Surrogate-model predictions for real and hypothetical materials (not calculations).

| formula | symmetry | case | theory | remark | result |
|---|---|---|---|---|---|
| W–La–B amorphous alloy (64 at.% W, 14 at.% La and 22 at.% B) | - | - | ML-r2SCAN meta-GGA | a learned potential made the glass | E_form 0.3 eV/atom |
| monoclinic KNaLiAs | P2₁/m | temperature: 300 | ML-r2SCAN meta-GGA | - | mean κ_lat at 300 K with no phonon–isotope scattering (r2SCAN phonon BTE) 1.4 W m-1 K-1 |
| amorphous Si83Ca6Zr6B5 oxynitride with 77% N | - | - | ML-r²SCAN+rVV10 | a learned potential made the glass | E_form -1.5 eV/atom |
| a-Ge–As–Sb–Te–Se (20 at.% Ge, 26 at.% As, 9 at.% Sb, 38 at.% Te and 7 at.% Se) | - | - | an ML model of a learned potential | - | mass density 5.2 g/cm3 |
| trigonal Rh₂AmO₆ | P-3m1 | - | ML-r²SCAN+U | - | plasma energy 1.2 eV |
| a-TaSiYOx (Ta:Si:Y = 49:29:22) | - | - | ML-HSE06 hybrid DFT | a learned potential made the glass | estimated band gap (tail states included) 5.0 eV |
| Cmcm silver copper sulfide (010) on top of P4₂/mnm tin dioxide (101) | - | - | ML-r²SCAN+rVV10 with HSE06 band edges | - | band offset VBM(AgCuS) − VBM(SnO₂) 2.6 eV |
| triclinic C₆Li₁₈Mn₂O₁₆ | P-1 | - | ML-r²SCAN+U+rVV10 | - | average electron effective mass 8 m0 |
| Fr2Se | Fm-3m | (331) surface, from the bulk band edges | ML-r2SCAN meta-GGA | - | E_vac − E_VBM 3.1 eV |
| CaTa2TiIr2Pt2 | I-4m2 | (103) surface | ML-r2SCAN meta-GGA | - | E_vac − E_F 3.7 eV |
| trigonal Au₃AgGa₂(01-11) | P-3m1 | - | ML-r2SCAN meta-GGA | - | E_vac − E_F 4.6 eV |
| orthorhombic Ag₂GeS₃ | Cmc2₁ | substitutional vanadium on the germanium site | ML-r²SCAN with HSE06 band edges | further charges may be stable | (0/-1) level relative to the valence band maximum 1.2 eV |